Neural-network predictions for possibly hypothetical materials (not first-principles results).

Mo(110)/RuB$_2$(210) (ruthenium diboride type) / ML-r2SCAN+rVV10 (remark: this method failed a lab check) / work of separation 4.55 J/m²
W$_7$Mo$_5$ (Cmmm, no. 65), (130)-oriented surface / an ML model of the study of adsorption in HSE06 (starting from r2SCAN's structures) / adsorption energy of C by HSE06 1.10 eV
Zn$_4$Sn$_3$WP$_{16}$O$_{48}$ (P1, no. 1) / ML-PBE0 / formation energy -2.08 eV per atom
Gd$_2$TeO$_6$ (P6$_3$, no. 173), Gd diffusing interstitially, ion charge: 3, path: the easiest / ML-r2SCAN on a learned potential's paths / migration barrier 1.61 eV
Ba4MnSbSe6 (P63mc), Ba and Mn on each other's sites, charge: 0 / ML-r2SCAN / energy to exchange two nearby atoms 2.02 eV
Sc$_4$Pd$_5$Al (P4/mmm, no. 123) / ML-r2SCAN / predicted band gap 0.00 eV
a-HfO$_2$ with an IrRu metal gate, with 4.5 interfacial O atoms per nm² / ML-r2SCAN (remark: a learned potential made the glass; this method failed a lab check) / effective work function 5.20 eV
Ba$_3$Ca$_3$MnZnO$_8$ (Pm-3m, no. 221), at 300 K / ML-r2SCAN / isotopically pure lattice thermal conductivity 2.75 W/(m K)
La$_3$Al$_5$O$_{12}$ garnet / ML-r2SCAN / formation energy -3.49 eV per atom
Ag$_6$SiBr$_4$(SBr$_4$) (I4$_1$/amd, no. 141), (105)-oriented surface / ML-r2SCAN / ionization potential 5.90 eV
amorphous Ge20Si11Te69 / ML-r2SCAN+rVV10 (remark: a learned potential made the glass) / Young's modulus 19.6 GPa
K$_2$NaNi$_3$O$_6$ (Pmmm, no. 47), (010)-oriented surface / ML-RPBE / adsorption energy of N by RPBE 2.62 eV